Formula	Symmetry	System	Method	Remark	Result
orthorhombic Y₃MgZrSi₂	Cmcm	Mg–Si antisite pair, charge: 0	ML-r²SCAN	-	swap energy ΔE_swap for two nearby atoms 1.1 eV
tetragonal Ho₃CrMo₂Pt₁₂	I4₁22	-	ML-r2SCAN+U	-	modulus of rigidity 83 GPa
Ti5Pt6Zn	Immm	-	ML-r²SCAN	-	estimated bandgap 0.0 eV
monoclinic ZnBe₂S₃	Cc	F replacing S, in the growth that favours it most	ML-r2SCAN with HSE06 band edges	further charges may be stable	ΔHf (EF = E_VBM + Eg/2) 1.5 eV
cubic Ta₃NiAl₂N	Fd-3m	-	ML-r2SCAN, from the Fermi surface	-	mean free-carrier plasma frequency ωpl 2.0 eV
AgMg (110)/RuSi (110)	-	-	ML-r2SCAN+rVV10	this method failed a lab check	reversible work per unit area to separate the interface into two free surfaces 2.4 J/m²
largely disordered CdPt deposited on a-HfO₂	-	-	ML-r²SCAN	a learned potential made the glass; this method failed a lab check	eWF 4.5 eV
WRh deposited on a-HfO₂	-	-	ML-r²SCAN	a learned potential made the glass	unrelaxed work of separation 2.3 J/m²